Machine-learning estimates, not calculations

When a CsCl-type TiRe (110)/tetragonal SrS2 (100) stack is calculated with ML-r2SCAN+rVV10 (remark: this method failed a lab check: work of separation), the work of separation (WoS) is 3.02 J/m2.

We ran ML-r2SCAN+rVV10 on P63mc Ru7B3(0001) on P-3m1 HfSe2(0001) (remark: this method failed a lab check: work of separation) and found that its work of separation (WoS) is 1.64 J/m2.